Estimated by a model fitted to DFT

We ran estimated r2SCAN+rVV10 on the LaNi2 (111) [Fd-3m]/CdF2 (111) [Fm-3m] interface (remark: this method failed a lab check: work of separation) and found that its interface separation energy is 1.78 J/m².